{"compound": "Hf6Sb2C", "space_group": "P2", "system": "(110) surface", "method": "ML-r2SCAN meta-GGA", "work function [eV]": 3.69}
{"compound": "InAuSe2", "space_group": "Cc", "method": "ML-r2SCAN+rVV10", "CBM effective mass [mₑ]": 0.35}
{"compound": "Al6Mg5O14", "space_group": "P-1", "system": "temperature: 300", "method": "ML-r2SCAN meta-GGA", "average LTC at room temperature excluding isotope scattering, from r2SCAN Boltzmann transport calculations [W/mK]": 14.5}
{"compound": "SiC(100)", "space_group": "Pnnm", "method": "ML-r2SCAN meta-GGA", "valence band maximum below the vacuum level [eV]": 5.59}